In place of calculations or measurements, all entries below give a machine-learned model's estimate of what the named method would yield. Some random noise has been added.

We report the estimated r²SCAN segregation energy per atom (most stable interface position minus a position inside the semiconductor) for substitutional B at the Si(100) face beneath a layer of amorphous Ta0.6Si0.4O2.3 (remark: an idealized interface; a learned potential made the glass) as about -0.3 eV.
For the segregation energy (negative when the best interface site is more stable than a site inside the semiconductor) of Mn5Ge3 on SiGe(110) with one Au atom in an interstitial position at the interface (remark: an idealized interface), estimated r²SCAN yields -3.33 eV.
The value we adopt for the estimated r²SCAN interfacial segregation energy (energy at the preferred interface site, taking the semiconductor interior as zero) of Be on a host lattice site at the interface between Rh2Si (Co2Si type) and SiGe(100) (remark: an idealized interface) is -1.0 eV.
[estimated r²SCAN] The segregation energy (minimum dopant energy over interface sites minus its energy within the semiconductor) for the Cl interstitial at the boundary between Si(100) and a film of amorphous B0.9Hf0.1O1.55 (remark: an idealized interface; a learned potential made the glass) is -4.2 eV.
Estimated r²SCAN puts the segregation energy (energy change on moving the dopant from inside the semiconductor to its most stable interface site) for one O atom in an interstitial position at the interface of amorphous La0.9Ga0.1O1.5 on SiGe(100) (remark: an idealized interface; a learned potential made the glass) at about -0.1 eV.
Density functional theory with estimated r²SCAN puts the dopant segregation energy for the Mo_i defect located at the Si(100)/amorphous Al2Hf2O7 boundary (remark: an idealized interface; a learned potential made the glass) at about 0.0 eV.
Q: What is the estimated r²SCAN solute segregation energy (energy with the dopant at its preferred interface site less that with it in the semiconductor) for the YRh5 (relaxed from COD 1523668)/Si(110) heterointerface hosting a single N interstitial (remark: an idealized interface)? A: -2.27 eV.
The dopant segregation energy (best interface site relative to the semiconductor interior, negative if the interface is preferred) that estimated r²SCAN assigns to the O interstitial at the buried interface of Y-covered Ge(111) (remark: an idealized interface) is -3.59 eV.
This section concerns Ga on a host lattice site sitting between the AuAl2 film and the Si(100) surface (remark: an idealized interface), whose interface segregation energy (lowest-energy interface site minus semiconductor bulk site) in estimated r²SCAN is about -0.80 eV.
The entry for a single Te atom replacing Ge at the buried interface of TiN-covered Ge(110) (remark: an idealized interface) records the estimated r²SCAN solute segregation energy (energy with the dopant at its preferred interface site less that with it in the semiconductor) as about -3.0 eV.
